Approximate values from a learned model for known or invented materials:

With ML-DFT-HSE06, we obtain for Ni2SnO4 (Fd-3m) an estimated VBM–CBM gap of 2.4 eV.
With ML-RPBE, we obtain for the (10-11) surface of Mo3NH2 (P-6m2) a RPBE adsorption energy of O of -1.3 eV.
With ML-r2SCAN+rVV10, we obtain for Ge1 Se4 Si1 (I222) an average LTC at 300 K excluding isotope scattering, from r2SCAN Boltzmann transport calculations of 4 W/(m·K).
With ML-r2SCAN+rVV10, we obtain for C18H10F4 (P-1) an estimated VBM–CBM gap of 2.7 eV.
Calculations on amorphous Ge33S27Te40 with ML-r2SCAN with HSE06's shift (remark: a learned potential made the glass; this method failed a lab check) yield an estimated Tauc gap of 0.8 eV.
Calculations on the Li self-interstitial in Br2 Ge1 Li6 O4 (F-43m) (in the growth that favours it most) with ML-r2SCAN with HSE06 band edges (remark: further charges may be stable) yield a formation energy with the Fermi level at midgap of 0.0 eV.
With ML-r2SCAN+rVV10, we obtain for I-42m Cu2ZnGeS4(001) on P63mc ZnO(11-20) (remark: this method failed a lab check) a work per unit area to separate the interface into two free surfaces of 1.1 J/m^2.
Calculations on a C2 Hf3 S2 Ta1(02-21) slab (R-3m) with ML-DFT-r2SCAN yield a work function of 3.5 eV.
Calculations on the (100) surface of NiNbO3F (C2/m) (from the bulk band edges) with ML-DFT-HSE06 yield a VBM depth below vacuum of 8.8 eV.
With ML-DFT-r2SCAN, we obtain for K2BaMg(AsO4)2 (P4/mmm) a shear elastic modulus of 48 GPa.
With ML-r2SCAN+U, we obtain for Y2ZrVW5O18 (P-1) a hole effective mass of 8 m0.
Calculations on Ca1 Cl1 O6 Y1 (P-31c) with ML-DFT-r2SCAN yield a hole effective mass of 6 m0.
Calculations on a Sn-on-Bi substitution in bismuth iodide (BiI3) (R-3) with ML-DFT-HSE06 (remark: further charges may be stable) yield a charge-state transition level (0/+1) referenced to the VBM of 1.1 eV.
With ML-r2SCAN+rVV10, we obtain for amorphous Mg28Te47Se25 (at.%) (remark: a learned potential made the glass) a density ρ of 4.8 g/cc.
With ML-r2SCAN+rVV10, we obtain for MnBr2 (2L) (remark: this method failed a lab check) an energy per unit area required to separate the layers of 0.20 J/m^2.
With ML-r2SCAN+rVV10 with HSE06 band edges, we obtain for the Re(0001)/rhombohedral oxyfluoride-type YOF(0001) interface an E_c − E_F at the interface of 3.0 eV.
With ML-r2SCAN+rVV10, we obtain for Ni(OH)2 (2L) (remark: this method failed a lab check) an energy per unit area required to separate the layers of 0.64 J/m^2.
Calculations on Y2Sc3H5C5O20 (Cmcm) with ML-DFT-r2SCAN (remark: without LO-TO splitting) yield a highest phonon wavenumber at q = 0 (without LO–TO splitting) of 3593 cm⁻¹.
With ML-DFT-HSE06, we obtain for Mn7Al8SbMo8Ir8 (F-43m) an estimated VBM–CBM gap of 0.0 eV.
With ML-DFT-HSE06, we obtain for Ga1 Ge16 N1 P14 (I41/amd) an estimated VBM–CBM gap of 0.2 eV.
Calculations on amorphous (SiO2)0.83(Al2O3)0.099(Ta2O5)0.07 with ML-DFT-HSE06 (remark: a learned potential made the glass) yield an estimated band gap including tail states of 5.2 eV.
With ML-DFT-r2SCAN, we obtain for IrPtGa3 (C2/m) a plasma frequency of 4.2 eV.
Calculations on Ag2 Ca8 Sr1 (C2/m) with ML-DFT-r2SCAN yield an enthalpy of formation of -0.1 eV/atom.
Calculations on In4 Pb9 Tl3 Y2 (I-4m2) with ML-DFT-r2SCAN yield a ρ(300 K) of 81 micro-ohm cm.
With ML-DD-r2SCANH with spin-orbit coupling, we obtain for I1 Se1 (C2/m) an estimated VBM–CBM gap of 1.6 eV.
Calculations on Sb3Si2Bi3 (P1) with ML-r2SCAN+rVV10 yield an enthalpy of formation of 0.1 eV/atom.
With ML-r2SCAN+rVV10, we obtain for tetragonal BiOCl(001) deposited on cubic GaP(111)A, lattice match 2 (remark: this method failed a lab check) a work per unit area to separate the interface into two free surfaces of 0.4 J/m^2.
Calculations on CuIr2Ge2Se6 (R3m) with ML-r2SCAN+D4 yield a shear elastic modulus of 35 GPa.
Calculations on As1 S7 Sm3 (P21/c) (temperature: 300) with ML-DFT-r2SCAN yield an average LTC at 300 K excluding isotope scattering, from r2SCAN Boltzmann transport calculations of 1.6 W/(m·K).
Calculations on NiI2 (2L) with ML-r2SCAN+rVV10 (remark: this method failed a lab check) yield an energy per unit area required to separate the layers of 0.23 J/m^2.
With ML-r2SCAN+rVV10 with HSE06 band edges, we obtain for the rhombohedral KLaS2(0001)/cubic LiF(100) heterojunction a valence band offset ΔE_v (positive if lower in the substrate) of 6.0 eV.
Calculations on the Se vacancy in Ba1 Mg1 Se1 Te1 (R3m) with ML-DD-RSH-CAM (remark: further charges may be stable) yield an acceptor ionization energy (−1/0) of 2.8 eV.